# Neural-network predictions for known or invented materials (not first-principles results)

CuPd(110) on CaTiO3(100) (orthorhombic perovskite structure) by ML-r2SCAN+rVV10 (remark: this method failed a lab check) => Young contact angle θ<sub>Y</sub> 116 deg
Ag(111) on Ta2C(01−12) (anti-CdI2 structure) by ML-r2SCAN+rVV10 (remark: this method failed a lab check) => Young contact angle θ<sub>Y</sub> 1 deg
Fe(110) on TaSi2(0001) (C40 structure) by ML-r2SCAN+rVV10 (remark: this method failed a lab check) => Young contact angle θ<sub>Y</sub> 48 deg
Pt<sub>3</sub>Sn (111) in contact with tungsten carbide-structured MoC (10−11) by ML-r2SCAN+rVV10 (remark: this method failed a lab check) => Young contact angle θ<sub>Y</sub> 4 deg
Sn (100) in contact with Mo-terminated tungsten carbide-structured MoC (0001) by ML-r2SCAN+rVV10 (remark: this method failed a lab check) => Young contact angle θ<sub>Y</sub> 0 deg
Ni(111) on TiSi(110) (FeB structure) by ML-r2SCAN+rVV10 (remark: this method failed a lab check) => Young contact angle θ<sub>Y</sub> 56 deg
Al (111) in contact with TiSi<sub>2</sub> (010) (C54 type) by ML-r2SCAN+rVV10 (remark: this method failed a lab check) => Young contact angle θ<sub>Y</sub> 0 deg
V (110) in contact with scheelite-structured CaWO<sub>4</sub> (001) by ML-r2SCAN+rVV10 (remark: this method failed a lab check) => Young contact angle θ<sub>Y</sub> 102 deg
Ag(111) on Ni2B(101) (CuAl2 structure) by ML-r2SCAN+rVV10 (remark: this method failed a lab check) => Young contact angle θ<sub>Y</sub> 0 deg
Nb(110) on N-ended TaN(11−21) (ε-TaN structure) by ML-r2SCAN+rVV10 (remark: this method failed a lab check) => Young contact angle θ<sub>Y</sub> 53 deg
Ru (0001) in contact with ζ-Fe2N-structured W<sub>2</sub>C (111) by ML-r2SCAN+rVV10 (remark: this method failed a lab check) => Young contact angle θ<sub>Y</sub> 69 deg
Al<sub>3</sub>Sc (111) in contact with fluorite-structured CdF<sub>2</sub> (110) by ML-r2SCAN+rVV10 (remark: this method failed a lab check) => Young contact angle θ<sub>Y</sub> 90 deg
Sn (100) in contact with Zr-terminated orthorhombic perovskite-structured SrZrO<sub>3</sub> (010) by ML-r2SCAN+rVV10 (remark: this method failed a lab check) => Young contact angle θ<sub>Y</sub> 82 deg
Sb (0001) in contact with rock salt-structured LiF (110) by ML-r2SCAN+rVV10 (remark: this method failed a lab check) => Young contact angle θ<sub>Y</sub> 104 deg
Ta (110) in contact with orthorhombic perovskite-structured CaTiO<sub>3</sub> (001) by ML-r2SCAN+rVV10 (remark: this method failed a lab check) => Young contact angle θ<sub>Y</sub> 99 deg
Cu (001) in contact with monazite-structured LaPO<sub>4</sub> (010) by ML-r2SCAN+rVV10 (remark: this method failed a lab check) => Young contact angle θ<sub>Y</sub> 134 deg